Rough figures, taken from calculations and perturbed at random

α-quartz SiO2, N at an O site paired with interstitial Cu / approximate HSE06 (remark: the host may rearrange around N_O–Cu_i(-2)) / transition level above valence band (0/-2): 6.62 eV